These calculated values have been blurred a little, so none is exact

approximate HSE06 run on monoclinic HfO2 in P21/c, W occupying one Hf site directly beside Ba on the Hf sublattice finished: binding energy (attraction positive) for Ba_Hf(-2) + W_Hf(0) → Ba_Hf–W_Hf(-2) = -0.01 eV